A machine-learned model estimated all of the following values to approximate the stated functional; they are not calculations or measurements. Some random noise has been added.

The table lists the ML-predicted HSE06 incremental interstitial binding energy for the complex formed when an interstitial Al atom joins the vacancy-centred PV cluster in germanium (remark: all defects neutral) as 5.25 eV.
With the ML-predicted HSE06 functional, the binding energy (cost of moving the two defects far apart, all species neutral) for a single Ru interstitial as a nearest neighbour of a single Cu interstitial in tetragonal SrTiO3 works out to about 1.0 eV.
Within ML-predicted HSE06, the defect-pair binding energy for a single Sb atom replacing Ge and an extra Cu atom between lattice sites in adjacent positions in the germanium lattice (remark: all defects neutral) comes to 0.0 eV.
For reference, the ML-predicted HSE06 pair dissociation energy (energy needed to split the neutral pair into isolated neutral defects) for a pair of adjacent defects in AlAs (F-43m) comprising substitutional Ti on the Al site and a single Na interstitial is 0.4 eV.
With ML-predicted r2SCAN, the impurity-modified work of separation for Bi(0001) on zircon-type ZrSiO4(101) with 4.1 C atoms per square nanometre trapped beneath the film (remark: not checked against measurements) is 0.37 J/m2.
When one Sn atom in place of a host Si atom at the buried interface of Sr5Ge3-covered Si(110) (remark: an idealized interface) is treated with ML-predicted r2SCAN, the interfacial segregation energy (energy at the preferred interface site, taking the semiconductor interior as zero) is -0.96 eV.
The segregation energy per dopant atom obtained with ML-predicted r2SCAN for the C-on-Si substitution located at the Si(001)/CuAl2 boundary (remark: an idealized interface) is about -0.2 eV.
